Estimated by a model fitted to DFT

zinc-blende SiGe in F-43m, Pt on Ge's site next to interstitial N, an ordered alloy | estimated HSE06 (remark: shallow levels aren't counted) | charge-state transition level (0/-) referenced to the VBM 0.48 eV
bixbyite In2O3 in Ia-3, Be on In's site next to F on O's site | surrogate HSE06 (remark: shallow levels aren't counted) | charge-state transition level (+/0) referenced to the VBM 0.75 eV
4H-SiC, platinum incorporated on the carbon sublattice next to a copper interstitial defect | ML-HSE06 (remark: shallow levels aren't counted) | charge-state transition level (+/0) referenced to the VBM 1.72 eV
α-Al2O3, lithium incorporated on the aluminum sublattice next to zinc incorporated on the aluminum sublattice | surrogate HSE06 (remark: shallow levels aren't counted) | charge-state transition level (2-/3-) referenced to the VBM 2.34 eV